Surrogate-model predictions

Formula; Space group; Case; Functional; Remark; Result
monoclinic HfO2; P21/c; vacancy of Hf next to interstitial O; estimated HSE06 hybrid DFT; shallow levels aren't counted; ε(0/+1) − Ev 1.06 eV
InP (indium phosphide); -; Ga substitutional on In adjacent to a P interstitial (Ga_{In}–P_{i}); ML-HSE06 hybrid DFT; -; binding energy for Fermi level at the valence band maximum (positive means attraction) 0.39 eV
GaAs (gallium arsenide); -; diffusion of interstitial Hf, 4+ charge state; ML-predicted HSE06 hybrid DFT; -; migration barrier 2.39 eV
zinc-blende ZnS; F-43m; N on S's site next to interstitial O; ML-predicted HSE06 hybrid DFT; shallow levels aren't counted; ε(0/+1) − Ev 0.38 eV
bixbyite yttrium oxide; -; Ca substitutional on Y adjacent to a Zn substitutional on Y (Ca_{Y}–Zn_{Y}); ML-HSE06 hybrid DFT; shallow levels aren't counted; ε(−4/−2) − Ev 5.61 eV
alpha-quartz GeO2; P3121; Se on O's site next to Sr on Ge's site; ML-estimated HSE06 hybrid DFT; -; binding energy for Se_{O}× + Sr_{Ge}′′ -> (Se_{O}-Sr_{Ge})′′ (positive means attraction) 0.56 eV
GaN (gallium nitride); -; Be substitutional on Ga adjacent to a Nb substitutional on Ga (Be_{Ga}–Nb_{Ga}); ML-predicted HSE06 hybrid DFT; -; binding energy for Be_{Ga}′ + Nb_{Ga}•• -> (Be_{Ga}-Nb_{Ga})• (positive means attraction) 1.11 eV
hafnon (hafnium silicate); -; Cd substitutional on Hf adjacent to H at an interstitial site (Cd_{Hf}–H_{i}); ML-predicted HSE06 hybrid DFT; shallow levels aren't counted; ε(−1/0) − Ev 0.81 eV